Estimates, from a fitted model

# ML-estimated volume per atom [Å³]; ML-estimated Debye temperature [K]; ML-estimated thermal conductivity [W m⁻¹ K⁻¹]
NaMn2Re2P4Cl2O24 = 15.1 323 2.5
KH4C4ClBr2O3 = 15.4 201 1.0
Sr3Al0.94Fe0.06O4F = 14.3 432 2.0
Cd4Ga6SO12 [I-43m] = 14.8 345 5.1
Cr5Sn8 = 19.3 245 4.7
CaAsH7C3O7 = 10.5 336 1.4
Na3Rb3Al2F12 = 14.3 367 1.6
Yb4C2Br3 = 23 186 2.0